At the ML-r2SCAN+U+rVV10 level, Fe7Te2H4I8Cl4 (P-1) shows a hole DOS effective mass of 5.7 m_e.
At the ML-r2SCAN+rVV10 level, C15H10BSeF2N2 (P-1) shows a hole DOS effective mass of 5.9 m_e.
According to ML-r2SCAN+U, ZnFe4O8 (R-3m) has a hole DOS effective mass of 3.12 m_e.
At the ML-r2SCAN+rVV10 level, N5H5AgSe4 (P21) shows a hole DOS effective mass of 3.84 m_e.
At the ML-r2SCAN+U level, FrTiVF6 (Imma) shows a hole DOS effective mass of 10.1 m_e.
At the ML-r2SCAN+U+rVV10 level, SrMnInCl5 (C2/c) shows a hole DOS effective mass of 3.9 m_e.
According to ML-r2SCAN+U, Ba2YReO6 (C2/m) has a hole DOS effective mass of 6.2 m_e.
According to ML-r2SCAN+rVV10, Rb5PuO6 (C2/m) has a hole DOS effective mass of 8.9 m_e.
At the ML-r2SCAN+U level, FeTc2(PO4)2 (Imm2) shows a hole DOS effective mass of 9.4 m_e.
At the ML-r2SCAN+rVV10 level, Na4P2Se6 (P21/c) shows a hole DOS effective mass of 3.59 m_e.
At the ML-r2SCAN level, Mo2O3(AsO4)2 (Pnma) shows a hole DOS effective mass of 8.9 m_e.
According to ML-r2SCAN+rVV10, TiO(SeO3) (P212121) has a hole DOS effective mass of 4.3 m_e.
According to ML-r2SCAN+U, AgVO4 (P2/c) has a hole DOS effective mass of 3.54 m_e.
According to ML-r2SCAN, ordered Mg0.5Cd0.5Se (C2221) has a hole DOS effective mass of 1.78 m_e.
According to ML-r2SCAN+rVV10, Sr3Sn5C6O18 (P21/m) has a hole DOS effective mass of 2.92 m_e.
At the ML-r2SCAN+U level, K3Ba2PaO6 (C2/m) shows a hole DOS effective mass of 7.6 m_e.
At the ML-r2SCAN+U level, Fr2LiCr3F12 (R-3m) shows a hole DOS effective mass of 11.4 m_e.
At the ML-r2SCAN level, K2SbF5 (P21/c) shows a hole DOS effective mass of 11.7 m_e.
According to ML-r2SCAN+rVV10, C18H16S2 (P-1) has a hole DOS effective mass of 6.0 m_e.
According to ML-r2SCAN+rVV10, Cs2NbTeS2 (C2/m) has a hole DOS effective mass of 7.2 m_e.
According to ML-r2SCAN, CaBe2In2O6 (Pm) has a hole DOS effective mass of 4.8 m_e.
According to ML-r2SCAN+rVV10, C6H4BF3Br2Se (P1) has a hole DOS effective mass of 4.9 m_e.
At the ML-r2SCAN level, BaOs(PO4)2 (C2/m) shows a hole DOS effective mass of 7.5 m_e.
According to ML-r2SCAN, Al2SeS2 (I41md) has a hole DOS effective mass of 6.3 m_e.
At the ML-r2SCAN level, ordered Cd0.5Zn0.5S (Pmc21) shows a hole DOS effective mass of 1.51 m_e.
According to ML-r2SCAN+rVV10, (C6H12As10)Cl2 (P-1) has a hole DOS effective mass of 3.27 m_e.
At the ML-r2SCAN level, HgF (I41/amd) shows a hole DOS effective mass of 2.64 m_e.
According to ML-r2SCAN+rVV10, Li2H12C19N8 (P21/c) has a hole DOS effective mass of 8.3 m_e.
According to ML-r2SCAN, LiBiMgF6 (P-31c) has a hole DOS effective mass of 1.74 m_e.
According to ML-r2SCAN+rVV10, ordered K0.5Rb0.5HgI3 (R-3) has a hole DOS effective mass of 5.4 m_e.
At the ML-r2SCAN+rVV10 level, CsBeAuSe3 (P21/c) shows a hole DOS effective mass of 2.24 m_e.
At the ML-r2SCAN+U level, Ho2Co(SO4)2(WO3)2 (P-1) shows a hole DOS effective mass of 7.2 m_e.